Machine-learning estimates, not calculations

estimated r2SCAN+rVV10 run on P42/nmc Nb4O5(100) on R-3m NaErS2(10-14) (remark: this method failed a lab check: work of separation) finished: separation work = 1.61 J m⁻²
estimated r2SCAN+rVV10 run on cubic LaNi2(111) with a hexagonal Mo2GaC(0001) overlayer finished: separation work = 3.11 J m⁻²